These notes report only estimates from a machine-learned model of what the named methods would give, not calculations or measurements. Some random noise has been added.

The ML-estimated hybrid DFT (HSE06) functional places the binding energy (positive if they attract) (between neutral defects) for a N_{S}-Fe_{i} pair in 2H-tungsten disulfide at 1.69 eV.
As for Au(001) on Sc2O3(110) with 1.0e15 Mg atoms per square centimetre where the two meet (remark: not checked against measurements), the relaxed film-substrate work of separation with ML-estimated DFT (r2SCAN) comes out at about 1.4 J/m2.
We consider the vacancy-dopant cluster N2SnV in diamond cubic Si (Fd-3m), for which the ML-estimated hybrid DFT (HSE06) vacancy-dopant cluster binding energy (amount by which the neutral cluster lies below all its isolated neutral parts) is 5.9 eV.
If you need the binding energy Eb for neutral pair from neutral constituents (positive means attraction) for substitutional phosphorus on the germanium site complexed with nitrogen at an interstitial site in zincblende Si₀.₅Ge₀.₅ (alloy with ordered site occupancy), ML-estimated hybrid DFT (HSE06) gives about 1.6 eV.
With ML-estimated DFT (r2SCAN), the relaxed film-substrate work of separation for Ni(001)/TiN(001) with 3.7 atoms/nm² of C between film and substrate (remark: not checked against measurements) is 1.3 J/m2.
Checked the ML-estimated hybrid DFT (HSE06) E_b (energy released on pairing) for neutral defects for interstitial Au next to interstitial Na in MgO (Fm-3m) and got 4.45 eV.
Question: For Sb on S's site next to Se on S's site in zinc-blende ZnS (F-43m), what is the Eb (neutral defects, isolated defects minus complex) in ML-estimated hybrid DFT (HSE06)? Answer: 0.03 eV.
In the ML-estimated DFT (r2SCAN) description of the Mo(110)/W2C(111) stack with 6.1e14 atoms/cm² of H between the layers (remark: not checked against measurements), the relaxed work of adhesion is 3.22 J/m2.
What does ML-estimated hybrid DFT (HSE06) give for the binding energy E_b for neutral defects (isolated defects minus complex) of a vanadium dopant on a silicon site complexed with the aluminum interstitial in zinc-blende Si0.5Ge0.5 (alloy in an ordered configuration)? 1.78 eV.
ML-estimated hybrid DFT (HSE06) overall cluster binding energy (all species neutral, positive when more stable than the fully separated parts) for a vacancy whose nearest neighbours include two Si and two P in diamond-cubic germanium (Fd-3m, cubic): 2.6 eV.
The entry for the W(110)/RhSi(001) interface with Al impurities at 5.7e14 cm⁻² (remark: this method has passed no lab check, and failed one on pairs that react) records the ML-estimated r²SCAN+rVV10 work of adhesion (energy per area to part the interface into relaxed surfaces, leaving the impurity where the energy is lower) as about 3.6 J/m2.
